Machine-learning estimates, not calculations

[ML-r2SCAN+rVV10] orthorhombic copper germanium telluride (101)/fcc platinum (111) interface: work of interfacial separation = 2.2 J/m^2
[ML-r2SCAN+rVV10] tetragonal Hf3Ge2 (111)/hcp lutetium (10-11) interface: work of interfacial separation = 3.2 J/m^2
[ML-r2SCAN+rVV10] α-MoB (001)/orthorhombic Cu3Sn (001) interface: work of interfacial separation = 2.6 J/m^2
[ML-r2SCAN+rVV10] hexagonal molybdenum diselenide (0001)/orthorhombic BaAu2P4 (011) interface: work of interfacial separation = 0.4 J/m^2
[ML-r2SCAN+rVV10] cubic HfRu (111)/orthorhombic scandium digermanide (010) interface: work of interfacial separation = 4.2 J/m^2
[ML-r2SCAN+rVV10] tetragonal dizirconium silicide (211)/silica (100) [P4_12_12] interface (remark: this method failed a lab check: work of separation): work of interfacial separation = 2.7 J/m^2
[ML-r2SCAN+rVV10] tetragonal HfSiS (001)/cubic YZn (111) interface: work of interfacial separation = 1.3 J/m^2
[ML-r2SCAN+rVV10] hexagonal magnesium (0001)/cubic lanthanum hexaboride (111) interface: work of interfacial separation = 1.1 J/m^2